* amorphous In42H58 (at.%, density 1.720 g/cm³): ML-DFT (r2SCAN) (remark: a learned potential made the glass) zero-frequency dielectric constant 14.7
* amorphous (SnO2)0.461(In2O3)0.212(SiO2)0.218(HfO2)0.109: ML-DFT (r2SCAN) (remark: a learned potential made the glass) zero-frequency dielectric constant 13.5
* amorphous P62Te38 (at.%): ML-DFT (r2SCAN) (remark: a learned potential made the glass) zero-frequency dielectric constant 24.3
* amorphous Ta36Se64 (at.%): ML-DFT (r2SCAN) (remark: a learned potential made the glass) zero-frequency dielectric constant 16.9
* amorphous Mg32In31Sn20B17 oxide: ML-DFT (r2SCAN) (remark: a learned potential made the glass) zero-frequency dielectric constant 12.5
* amorphous (K2O)0.271(B2O3)0.254(Nb2O5)0.169(SiO2)0.305: ML-DFT (r2SCAN) (remark: a learned potential made the glass) zero-frequency dielectric constant 7.46
* amorphous Ga16Si6Se78 (at.%): ML-DFT (r2SCAN) (remark: a learned potential made the glass) zero-frequency dielectric constant 9.7
* amorphous Zr38Si53F9 (at.%, density 2.305 g/cm³): ML-DFT (r2SCAN) (remark: a learned potential made the glass) zero-frequency dielectric constant 18.0
* amorphous Si22Te64S14: ML-DFT (r2SCAN) (remark: a learned potential made the glass) zero-frequency dielectric constant 14.7
* amorphous (P2O5)0.786(MgO)0.214: ML-DFT (r2SCAN) (remark: a learned potential made the glass) zero-frequency dielectric constant 5.03
* amorphous Ge44Sb5Se51: ML-DFT (r2SCAN) (remark: a learned potential made the glass) zero-frequency dielectric constant 20.4
* amorphous Bi0.58Zr0.22Si0.2O1.002N0.472: ML-DFT (r2SCAN) (remark: a learned potential made the glass) zero-frequency dielectric constant 24.1
* amorphous (SiO2)0.638(GeO2)0.281(Nb2O5)0.081: ML-DFT (r2SCAN) (remark: a learned potential made the glass) zero-frequency dielectric constant 5.27
* amorphous Ni62Zr38 (at.%, density 2.800 g/cm³): ML-DFT (r2SCAN) (remark: a learned potential made the glass) zero-frequency dielectric constant 17.8
* amorphous (ZrO2)0.604(Bi2O3)0.099(HfO2)0.176(TeO2)0.121: ML-DFT (r2SCAN) (remark: a learned potential made the glass) zero-frequency dielectric constant 22.2
* amorphous (ZnO)0.5(WO3)0.255(GeO2)0.224(In2O3)0.02: ML-DFT (r2SCAN) (remark: a learned potential made the glass) zero-frequency dielectric constant 11.2